# Predictions of a model fitted to DFT for real and hypothetical materials

| compound | symmetry | functional | vibrational Helmholtz free energy at 100 K [meV per atom] |
|---|---|---|---|
| CaYbInSe4 | Pnma, orthorhombic | ML-r2SCAN+rVV10 | 17.3 |
| lithium hexatitanate | Cccm, orthorhombic | ML-r2SCAN | 72.6 |
| CZGS | I-4, tetragonal | ML-r2SCAN | 35.7 |
| Ba2CoRuO6 | C2/m, monoclinic | ML-r2SCAN+U | 54.5 |
| lead metaniobate | P4_2/mnm, tetragonal | ML-r2SCAN+U | 57.4 |
| laurionite-type barium hydroxide iodide | - | ML-r2SCAN | 87.0 |
| Ga4GeSb2S | I-42m, tetragonal | ML-r2SCAN+rVV10 | 24.9 |
| CsRb3Nb2O12 | P-3m1, trigonal | ML-r2SCAN | 53.7 |
| Dy2YAg3Te4Se2 | I-42d | ML-r2SCAN | 8.7 |
| AgTb5S8 | F-43m, cubic | ML-r2SCAN | 26.9 |
| K3FeS3 | P2_1/c, monoclinic | ML-r2SCAN | 24.6 |
| KNaAl4Te2Se6 | Cmc2_1, orthorhombic | ML-r2SCAN+rVV10 | 25.5 |
| Si2O5 | Pmmn, orthorhombic | ML-r2SCAN+U+rVV10 | 99.3 |
| Ta2(PO4)3 | P-3, trigonal | ML-r2SCAN | 89.7 |
| ZnTi2VO6 | R3, rhombohedral | ML-r2SCAN+U | 66.4 |
| Hf2TiO3N2 | Cmc2_1, orthorhombic | ML-r2SCAN | 68.2 |